Surrogate-model predictions

L12 PaIr3(111)/tetragonal TiAl(001) by ML-estimated r²SCAN+rVV10 -> work of interfacial separation 5.02 J m-2